Machine-learning estimates, not calculations

Compound, Space group, System, Functional, Remark, Result
rock-salt MgO, -, Ge_Mg-Ti_Mg complex, estimated HSE06, -, binding energy (positive if they attract) (Ge_Mg(-2) + Ti_Mg(0) → Ge_Mg–Ti_Mg(-2)) 0.69 eV
Si3N4, P63/m, "interstitial tantalum diffusion, β-phase, charge 0", ML-predicted r2SCAN, -, long-range migration barrier 1.04 eV
polar orthorhombic HfO2, -, Re_int^0, ML-HSE06, -, energy barrier for diffusion (excluding formation) 2.3 eV
α-quartz SiO2, -, Y_Si substitutional defect immediately neighbouring the C-on-Si substitution, ML-estimated HSE06, shallow levels aren't counted, 0/-1 level below the conduction band minimum 5.4 eV
zinc-blende CdTe, -, I_Te substitution beside a C_Te substitution, ML-estimated HSE06, shallow levels aren't counted, transition level below conduction band (+1/-1) 1.24 eV
baddeleyite (ZrO2), -, Ge on Zr's site next to P on Zr's site, ML-HSE06, -, binding energy with pair and constituents neutral 1.04 eV
fluorite CaF2, -, O_F-Ni_i complex, ML-HSE06, shallow levels aren't counted, ε(+3/+2) referenced to the valence band edge 1.27 eV
Mo, -, "O on Mo moving with a neighbouring V_Mo, bcc", ML-estimated r2SCAN, -, diffusion barrier 1.32 eV
beta-Ga2O3, C2/m, Cr interstitial and one H atom in an interstitial position side by side, estimated HSE06, -, binding energy evaluated at the conduction band's bottom 0.41 eV
wurtzite AlN, -, interstitial Mn atoms [+1], surrogate HSE06, -, activation energy for migration 1.67 eV
zinc-blende GaAs, -, In on the Ga site beside As substituting for Ga, estimated HSE06, shallow levels aren't counted, E(+1/0) − E_VBM 0.81 eV
ZnO, -, defect pair of vanadium at an interstitial site and K at an interstitial site, ML-predicted HSE, -, "E_b (K_i¹⁺ + vanadium_i¹⁺ + e⁻ -> (K_i-vanadium_i)¹⁺, isolated defects minus complex) -0.29 eV"
HfSiO4, I41/amd, nearest-neighbor pair of a Zn atom occupying a Si site and C substituting for Si, surrogate HSE06, -, fixed-charge binding energy (q = 0) 0.98 eV
diamond cubic Si, Fd-3m, Bi_Si-Co_i complex, ML-estimated HSE06, -, binding energy evaluated at the valence band's top -0.42 eV
rhombohedral LaAlO3, R-3c, Fe interstitial and substitutional Mg on the Al site on neighbouring sites, ML-HSE06, shallow levels aren't counted, 0/-1 level relative to the VBM 4.15 eV
bixbyite In2O3, -, Sr_In–V_In complex [-4], estimated r2SCAN, -, migration energy 2.29 eV
4H-SiC, -, complex of a single Ti atom replacing C and Cl on the Si sublattice at nearest-neighbour separation, ML-HSE06, -, binding energy for E_F pinned at mid-gap 1.83 eV
C, Fd-3m, "Mn_C + V_C complex carrying total charge -1, diamond-cubic", estimated HSE06, -, migration energy 7.62 eV
"crystalline InGaZnO4, with Ga and Zn ordered in rows", -, Ag_Zn-Be_In pair, ML-HSE06, -, binding energy of the complex formed via Ag_Zn(-1) + Be_In(-1) → Ag_Zn–Be_In(-2) -0.09 eV
rutile GeO2, P42/mnm, substitutional P on the Ge sublattice beside C on the O site, ML-estimated HSE06, shallow levels aren't counted, E_C − ε(+7/+5) 3.42 eV
SiGe, F-43m, "+1 state of the interstitial Sn atom, ordered zinc-blende", surrogate r2SCAN, -, long-range migration barrier 1.36 eV
"Hf0.5Zr0.5O2 in hafnia's polar orthorhombic form, with Hf and Zr in alternate (001) planes", -, first-neighbour pair formed by the Zr_i defect and Sr substituting for Hf, estimated HSE06, -, neutral complex dissociation energy 7.5 eV
cuprite (Cu2O), -, "extra, interstitial oxygen atom beside zirconium replacing a copper atom", ML-HSE06, -, "complex binding energy, Zr_Cu(+1) + O_i(-2) → Zr_Cu–O_i(-1) 1.99 eV"
rutile SnO2, -, S on the O sublattice paired with Zn substituting for Sn at nearest-neighbour distance, ML-HSE06, shallow levels aren't counted, transition level above valence band (+4/+2) 1.16 eV
InP, F-43m, "interstitial S atom, q = +1, zinc-blende", estimated r2SCAN, -, rate-limiting migration barrier 1.13 eV
cubic Y2O3, Ia-3, complex of a C_i interstitial and a Li atom at an interstitial site, estimated HSE06, shallow levels aren't counted, transition level above valence band (0/-1) 3.43 eV
α-Al2O3, R-3c, vacancy of Al next to interstitial Ni, ML-HSE06, -, "energy lowering upon pairing, v_Al(+1) + Ni_i(+2) → v_Al–Ni_i(+3) 2.54 eV"
zinc-blende ZnS, -, complex of a N atom occupying a S site and a Zn vacancy, estimated HSE06, shallow levels aren't counted, CBM-referenced depth of ε(-2/-3) 1.41 eV
ZnTe, F-43m, "Si_Zn with a neighbouring V_Zn in the -2 charge state, zinc-blende", ML-estimated HSE06, -, activation energy for migration 1.69 eV
anatase TiO2, I41/amd, Ga on Ti's site next to interstitial Li, surrogate HSE06, -, fixed-charge binding energy (q = +1) 0.2 eV
wurtzite GaN, P63mc, O on N's site next to Ti on Ga's site, ML-estimated HSE06, -, pair binding energy (O_N(+1) + Ti_Ga(+1) → O_N–Ti_Ga(+2)) -0.59 eV
TiN, Fm-3m, "I migration by the vacancy mechanism, rock-salt, on Ti's site, paired with a vacancy of Ti", surrogate r2SCAN, -, migration energy 3.88 eV